Surrogate-model predictions

* SnF₃(100) [Fm-3m]/TiPtGe(110) [F-43m]: estimated r²SCAN+rVV10 work of separation 1.23 J/m2
* BaCl₂(100) [Pnma]/Sc₂Si₂O₇(010) [C2/m]: estimated r²SCAN+rVV10 work of separation 0.68 J/m2
* Fm-3m CaF2(110) on R-3 MgTiO3(01-12): estimated r²SCAN+rVV10 work of separation 0.97 J/m2
* Ga(010)/FeB-structured TiB(101) interface: estimated r²SCAN+rVV10 (remark: this method has passed no lab check, and failed one on pairs that react) work of separation 2.93 J/m2
* Ta₂Ni(110) [I4/mcm]/CdS(0001)A [P6₃mc]: estimated r²SCAN+rVV10 (remark: this method failed a lab check: work of separation) work of separation 2.92 J/m2
* NbN(100) [Fm-3m]/AlTi₄N₃(0001) [P6₃/mmc]: estimated r²SCAN+rVV10 work of separation 3.99 J/m2
* ThTe(110) [Pm-3m]/AgCoO₂(0001) [P6₃/mmc]: estimated r²SCAN+rVV10 (remark: this method failed a lab check: work of separation) work of separation 1.69 J/m2
* GaP(100) [F-43m]/NdOCl(001) [P4/nmm]: estimated r²SCAN+rVV10 work of separation 0.55 J/m2